Crystal, Symmetry, System, Method, Remark, Result
trigonal La2O2Se(0001) grown on tetragonal Sr3SiO5(101), -, -, ML-r2SCAN+rVV10 with HSE06 band edges, -, valence offset (film less substrate) 1.35 eV
"interface of InGaP (In content 50%) with AlGaAs (Al content 18.75%), pseudomorphic on GaAs(001)", -, -, ML-HSE06 + spin-orbit coupling, this method failed a lab check, electron barrier from the first layer into the second -0.04 eV
MoOs2Co2, R-3m, -, ML-LDA, -, energy of formation 0.05 eV/atom
amorphous Nb-Ti-La-O (cation ratio Nb:Ti:La = 38:39:23), -, -, ML-r2SCAN, a learned potential made the glass, static dielectric constant 26.5
MgCd3Te4, P-43m, -, ML-r2SCAN+rVV10, -, hole mass 0.71 m_e
Co2Bi6BC12N13, C2/c, -, ML-r2SCAN, without LO-TO splitting, top optical phonon 2427 cm-1
stack of two Hf2CuS4 monolayers, -, -, ML-r2SCAN+rVV10, this method failed a lab check, work of separation 0.354 J/m²
ZrCoSi, P-62m, -, ML-r2SCAN, without LO-TO splitting, top optical phonon 381 cm-1
Tl2CdZnF6, P4/mmm, "(101) slab, from the bulk band edges", ML-r2SCAN, -, ionization energy 6.79 eV
MgFe2As2, P42/nmc, -, ML-r2SCAN, -, energy of formation -0.21 eV/atom
Li2GeS3, P61, "(10-10) surface, from the bulk band edges", ML-r2SCAN, -, ionization energy 6.10 eV
amorphous SiAs4Te5, -, -, ML-HSE06, a learned potential made the glass, predicted gap without tail states 1.49 eV